{"formula": "KNiCrF6", "sg": "P-31c", "xc": "ML-r²SCAN+U", "hydrostatic bulk modulus [GPa]": 39}
{"formula": "Ce2CdBr8 (cerium cadmium bromide)", "sg": "#12", "xc": "ML-r²SCAN+rVV10 shifted to the HSE06 gap", "refractive index at 589 nm": 1.9}
{"formula": "cubic RbCl (110) covered by tetragonal Ga2Te5 (100)", "xc": "ML-r²SCAN+rVV10", "interface dipole [eV]": 0.3}
{"formula": "RbHC4O4Cl2", "sg": "#1", "xc": "ML-r²SCAN shifted to the HSE06 gap", "refractive index at 589 nm": 1.7}
{"formula": "Gd8HSe8Cl7", "sg": "P21/c", "xc": "ML-DFT (r2SCAN)", "total infrared intensity [km/mol]": 7519}
{"formula": "CrAs (chromium arsenide)", "sg": "#187", "xc": "ML-DFT (r2SCAN)", "interband ε2 (2 eV)": 17}
{"formula": "Sb4Pt5Zn", "sg": "#123", "xc": "ML-DFT (r2SCAN)", "states at Fermi level with spin-orbit coupling [per eV per atom]": 0.42}
{"formula": "GeWO4", "sg": "#61", "xc": "ML-r²SCAN+U", "vibrational free energy (600 K) [meV/atom]": -50}